A fitted model's guesses for known or invented materials (not calculations).

[ML-HSE06+SOC] Si₀.₃₄₃₇₅Ge₀.₆₅₆₂₅/Si₀.₄₃₇₅Ge₀.₅₆₂₅ grown on Si₀.₇₅Ge₀.₂₅(001) (remark: this method failed a lab check): conduction band offset Ec(second layer) − Ec(first layer) = -0.03 eV
[ML-HSE06+SOC] In0.5Ga0.5As0.4375P0.5625/In0.4375Al0.5625As0.25P0.75 on GaAs(001) (remark: this method failed a lab check): conduction band offset Ec(second layer) − Ec(first layer) = 0.24 eV
[ML-HSE06+SOC] InAs₀.₂₅P₀.₇₅/In₀.₁₂₅Al₀.₈₇₅As₀.₃₇₅Sb₀.₆₂₅ grown on InAs(001) (remark: this method failed a lab check): conduction band offset Ec(second layer) − Ec(first layer) = 0.91 eV
[ML-HSE06+SOC] GaAs/In₀.₂₅Al₀.₇₅P grown on InP(001) (remark: this method failed a lab check): conduction band offset Ec(second layer) − Ec(first layer) = 0.23 eV
[ML-HSE06+SOC] Al0.25Ga0.75As0.0625Sb0.9375/In0.0625Ga0.9375As0.3125Sb0.6875 on Al0.875Ga0.125Sb(110) (remark: this method failed a lab check): conduction band offset Ec(second layer) − Ec(first layer) = -0.57 eV
[ML-HSE06+SOC] In0.9375Al0.0625As0.5625P0.4375/In0.4375Al0.125Ga0.4375P on GaSb(001) (remark: this method failed a lab check): conduction band offset Ec(second layer) − Ec(first layer) = 0.34 eV
[ML-HSE06+SOC] Al₀.₃₇₅Ga₀.₆₂₅As/Zn₀.₉₃₇₅Mg₀.₀₆₂₅Se grown on In₀.₇₇Ga₀.₂₃As(001) (remark: this method failed a lab check): conduction band offset Ec(second layer) − Ec(first layer) = 0.03 eV
[ML-HSE06+SOC] Zn₀.₃₇₅Cd₀.₆₂₅Se/In₀.₇₅Al₀.₂₅As₀.₆₂₅P₀.₃₇₅ grown on InP(110) (remark: this method failed a lab check): conduction band offset Ec(second layer) − Ec(first layer) = 0.22 eV
[ML-HSE06+SOC] Zn0.75Cd0.25S0.8125Se0.1875/Si on Ge(110) (remark: this method failed a lab check): conduction band offset Ec(second layer) − Ec(first layer) = -0.09 eV
[ML-HSE06+SOC] MgS₀.₅Te₀.₅/GaAs₀.₉₃₇₅P₀.₀₆₂₅ grown on InP(001) (remark: this method failed a lab check): conduction band offset Ec(second layer) − Ec(first layer) = -0.99 eV
[ML-HSE06+SOC] Hg₀.₂₅Cd₀.₆₈₇₅Mg₀.₀₆₂₅Te/In₀.₈₁₂₅Ga₀.₁₈₇₅As grown on InAs(001) (remark: this method failed a lab check): conduction band offset Ec(second layer) − Ec(first layer) = -0.76 eV
[ML-HSE06+SOC] InAs/Al₀.₂₅Ga₀.₇₅Sb grown on InP(001) (remark: this method failed a lab check): conduction band offset Ec(second layer) − Ec(first layer) = 1.09 eV
[ML-HSE06+SOC] In₀.₀₆₂₅Ga₀.₉₃₇₅N/Al₀.₅₆₂₅Ga₀.₄₃₇₅N grown on AlN(0001) (remark: this method failed a lab check): conduction band offset Ec(second layer) − Ec(first layer) = 0.91 eV
[ML-HSE06+SOC] In₀.₉₃₇₅Ga₀.₀₆₂₅As/InP grown on InAs₀.₂₅P₀.₇₅(001) (remark: this method failed a lab check): conduction band offset Ec(second layer) − Ec(first layer) = 0.47 eV
[ML-HSE06+SOC] In₀.₁₈₇₅Al₀.₁₂₅Ga₀.₆₈₇₅Sb/GaAs grown on Al₀.₂₅Ga₀.₇₅P(110) (remark: this method failed a lab check): conduction band offset Ec(second layer) − Ec(first layer) = 0.55 eV
[ML-HSE06+SOC] In0.25Ga0.75As/MgS0.625Te0.375 on InAs(001) (remark: this method failed a lab check): conduction band offset Ec(second layer) − Ec(first layer) = 1.39 eV
[ML-HSE06+SOC] CdSe/Cd₀.₆₈₇₅Mg₀.₃₁₂₅Se grown on InAs(001) (remark: this method failed a lab check): conduction band offset Ec(second layer) − Ec(first layer) = 0.36 eV
[ML-HSE06+SOC] Al₀.₆₈₇₅Ga₀.₃₁₂₅As₀.₃₇₅P₀.₆₂₅/In₀.₀₆₂₅Ga₀.₉₃₇₅As grown on GaAs₀.₅₆₂₅P₀.₄₃₇₅(001) (remark: this method failed a lab check): conduction band offset Ec(second layer) − Ec(first layer) = 0.03 eV
[ML-HSE06+SOC] ZnO/Mg₀.₁₂₅Cd₀.₁₈₇₅Zn₀.₆₈₇₅O grown on MgO(0001) (remark: this method failed a lab check): conduction band offset Ec(second layer) − Ec(first layer) = -0.30 eV
[ML-HSE06+SOC] In₀.₆₂₅Ga₀.₃₇₅As/Zn₀.₃₇₅Cd₀.₂₅Mg₀.₃₇₅Se grown on InP(001) (remark: this method failed a lab check): conduction band offset Ec(second layer) − Ec(first layer) = 0.65 eV
[ML-HSE06+SOC] In₀.₂₅Ga₀.₇₅As₀.₁₈₇₅Sb₀.₈₁₂₅/Al₀.₁₂₅Ga₀.₈₇₅Sb grown on GaSb(001) (remark: this method failed a lab check): conduction band offset Ec(second layer) − Ec(first layer) = 0.37 eV
[ML-HSE06+SOC] In₀.₅Ga₀.₅As/Hg₀.₁₈₇₅Zn₀.₂₅Cd₀.₃₁₂₅Mg₀.₂₅Se grown on InP(001) (remark: this method failed a lab check): conduction band offset Ec(second layer) − Ec(first layer) = 0.12 eV
[ML-HSE06+SOC] In₀.₅₆₂₅Ga₀.₄₃₇₅As/In₀.₁₂₅Al₀.₈₇₅As₀.₆₈₇₅P₀.₃₁₂₅ grown on GaSb(001) (remark: this method failed a lab check): conduction band offset Ec(second layer) − Ec(first layer) = 0.69 eV
[ML-HSE06+SOC] In₀.₁₂₅Ga₀.₈₇₅N/InP grown on ZnO(0001) (remark: this method failed a lab check): conduction band offset Ec(second layer) − Ec(first layer) = -0.09 eV
[ML-HSE06+SOC] Hg₀.₄₃₇₅Mg₀.₅₆₂₅S₀.₃₇₅Se₀.₆₂₅/MgSe₀.₈₇₅Te₀.₁₂₅ grown on Hg₀.₃₇₅Cd₀.₆₂₅S(001) (remark: this method failed a lab check): conduction band offset Ec(second layer) − Ec(first layer) = 1.21 eV
[ML-HSE06+SOC] In₀.₆₈₇₅Ga₀.₃₁₂₅As₀.₇₅P₀.₂₅/AlSb grown on GaSb(001) (remark: this method failed a lab check): conduction band offset Ec(second layer) − Ec(first layer) = 1.28 eV
[ML-HSE06+SOC] InAs₀.₆₂₅P₀.₃₇₅/GaAs grown on AlAs₀.₆₈₇₅Sb₀.₃₁₂₅(001) (remark: this method failed a lab check): conduction band offset Ec(second layer) − Ec(first layer) = 0.26 eV
[ML-HSE06+SOC] In₀.₂₅Al₀.₇₅P/In₀.₆₈₇₅Al₀.₃₁₂₅As₀.₈₇₅Sb₀.₁₂₅ grown on GaAs₀.₈₇₅P₀.₁₂₅(001) (remark: this method failed a lab check): conduction band offset Ec(second layer) − Ec(first layer) = -0.14 eV
[ML-HSE06+SOC] In₀.₈₇₅Ga₀.₁₂₅P₀.₄₃₇₅Sb₀.₅₆₂₅/AlAs₀.₃₇₅Sb₀.₆₂₅ grown on GaSb(001) (remark: this method failed a lab check): conduction band offset Ec(second layer) − Ec(first layer) = 0.62 eV
[ML-HSE06+SOC] CdS0.3125Te0.6875/GaAs0.375Sb0.625 on GaSb(001) (remark: this method failed a lab check): conduction band offset Ec(second layer) − Ec(first layer) = -0.08 eV
[ML-HSE06+SOC] GaSb/In₀.₂₅Ga₀.₇₅As₀.₀₆₂₅Sb₀.₉₃₇₅ grown on GaSb(001) (remark: this method failed a lab check): conduction band offset Ec(second layer) − Ec(first layer) = -0.18 eV
[ML-HSE06+SOC] In0.9375Al0.0625P/Zn0.875Cd0.125Se on GaAs(001) (remark: this method failed a lab check): conduction band offset Ec(second layer) − Ec(first layer) = 0.10 eV